formula, functional, remark, E [GPa]
"Fe-Ta metallic glass (12 at.% Ta, balance Fe)", ML-r2SCAN, a learned potential made the glass; the modulus is about 15% above a fully relaxed glass's, 150
"a-Se-As-Sb-Sn (26 at.% As, 14 at.% Sb and 10 at.% Sn, balance Se)", ML-r²SCAN+rVV10, a learned potential made the glass, 20
amorphous Y46Ta31Zr23 oxide, ML-r²SCAN+rVV10, a learned potential made the glass, 116
amorphous Y74Si17Ti5Hf4 oxide, ML-r²SCAN+rVV10, a learned potential made the glass, 110
"Fe-Zr metallic glass (31 at.% Zr, balance Fe)", ML-r2SCAN, a learned potential made the glass; the modulus is about 15% above a fully relaxed glass's, 108
"a-Co-B (44 at.% B, balance Co)", ML-r2SCAN, a learned potential made the glass; the modulus is about 15% above a fully relaxed glass's, 228
"amorphous zirconium tantalum titanium oxide (Ta/(Zr+Ta+Ti) = 0.44, Ti/(Zr+Ta+Ti) = 0.12)", ML-r²SCAN+rVV10, a learned potential made the glass, 113
"a-Se-Si-Sn (27 at.% Si and 5 at.% Sn, balance Se)", ML-r²SCAN+rVV10, a learned potential made the glass, 13